ML-r2SCAN predicts that Na2I2S7 (P21/c) has an effective mass (holes) of 2.33 m_e.
ML-r2SCAN+rVV10 predicts that amorphous Al53Zr41In6 oxide (remark: a learned potential made the glass) has a gravimetric density of 4.49 g cm⁻³.